LaAsO4 (P21/c) / ML-HSE06 / electronic permittivity 3.42
B₃Er₂S₂₂Sb₉ (R3̄m) / ML-r²SCAN / bulk modulus 23.9 GPa
Mg₁₅NiSe₁₆ (Im3̄m), (211) surface / ML-r²SCAN / surface energy 0.68 J/m2
Hg₂S₃Sr (I4₁/amd) / ML-r²SCAN / bulk modulus 38.0 GPa
O₃Y₄ (C2/m) / ML-r²SCAN / plasma frequency 2.43 eV
non-crystalline La₀.₇₉Al₀.₂₁O₁.₂₅N₀.₁₇ / ML-r²SCAN+rVV10 (remark: a learned potential made the glass) / Young's modulus 82 GPa
Al₀.₃₇₅Ga₀.₆₂₅As₀.₈₁₂₅P₀.₁₈₇₅/AlAsP (P content 50%) heterojunction, pseudomorphic on InP(001) / ML-HSE06+SOC (remark: this method failed a lab check) / hole barrier from the first layer into the second 0.44 eV
amorphous SiO₂/HfO₂ with a mixed-oxide dipole layer (75% B, 25% Lu) / ML-r²SCAN (remark: a learned potential made the glass; this method failed a lab check; the HfO2 is largely crystalline) / threshold shift -0.185 V
LiCu3Sn2O6 (C2/m) / ML-HSE06 / estimated band gap 2.00 eV
Ca₂NpO₆V (P2₁/c), (100) surface / ML-r²SCAN / surface energy 1.17 J/m2
AlB₁₄PaZr₂ (Pmma), neutral vacancy on the Zr sublattice, Zr-rich conditions / ML-r²SCAN / formation energy 3.38 eV
Lu3V on amorphous HfO2 / ML-r²SCAN (remark: a learned potential made the glass) / unrelaxed work of separation 4.13 J/m²
Na₃OCl(110) with a ZnF₂(110) overlayer / ML-r²SCAN+rVV10 (remark: this method failed a lab check) / work of separation 0.64 J/m²
Y3InC2 (Pmmn), (001) surface / ML-r²SCAN / work function 3.54 eV
ErRbSe₃Zn (Cmcm), Ga dopant on a Se site / an ML model of the study of a defect (r²SCAN+rVV10, against HSE06's band edges, with one trapped carrier's self-interaction removed) (remark: further charges may be stable) / defect's formation energy in mid-gap, under the growth that favours it 2.61 eV
Hf24GeSi7O64 (P-42m) / ML-r²SCAN / electronic permittivity by r2SCAN 4.20
IrBa on top of amorphous SiO₂ / ML-r²SCAN (remark: a learned potential made the glass) / unrelaxed work of separation 1.90 J/m²
F₅GaNi (C2/c) / ML-r²SCAN+U / hole mass 12.6 m_e
BaSnO₃/KTa₀.₅Nb₀.₅O₃ heterojunction, pseudomorphic on KNbO₃(001) / an ML model of a dielectric-dependent hybrid+SOC (remark: this method failed a lab check) / electron barrier from the first layer into the second 0.03 eV
amorphous Ge0.6Ca0.4O1.6 on monolayer MoS2 / ML-r²SCAN with hybrid band edges (remark: a learned potential made the glass; this method failed a lab check) / electron barrier 1.75 eV
non-crystalline As₃₇Se₃₆Te₂₀Si₇ / ML-r²SCAN+D3 (remark: a learned potential made the glass) / formation energy -0.03 eV/atom
Mo₃P contact on ZnO(0001̄) / ML-r²SCAN with HSE06 band edges (remark: this method failed a lab check) / electron barrier 0.02 eV
1L-BiOI contacted by As(011̄2) / ML-r²SCAN+rVV10 with HSE06 band edges (remark: this method failed a lab check) / electron barrier -0.21 eV
Co₂H₂U (I4/mmm) / ML-r²SCAN / shear modulus 53 GPa
SrCa2La (R-3m) / ML-r²SCAN / formation energy 0.07 eV/atom
GaP/AlAsP (P content 25%) heterojunction, pseudomorphic on GaAs(001) / ML-HSE06+SOC (remark: this method failed a lab check) / hole barrier from the first layer into the second 0.38 eV
C13H18ClNO (P-1), neutral O vacancy, O-rich / ML-r²SCAN / formation energy 2.88 eV
non-crystalline Si₀.₈₇Sc₀.₁₃O₁.₁₈N₀.₅ / an ML model of a learned potential / density 2.66 g/cm³
Ag₃₈Al₅Hf₂₉W₈ (P4/mmm) / ML-r²SCAN / shear modulus 52 GPa
Pt(001) on B-ended ZrB2(0001) (aluminium diboride structure) / ML-r²SCAN+rVV10 (remark: this method failed a lab check) / work of separation 5.13 J/m²
CaSO4 (Pmn21), (230) surface / ML-r²SCAN+rVV10 / surface energy 0.61 J/m2
4H-SiC covered by amorphous TiO₂ / ML-r²SCAN with hybrid band edges (remark: a learned potential made the glass; this method failed a lab check) / electron barrier -0.44 eV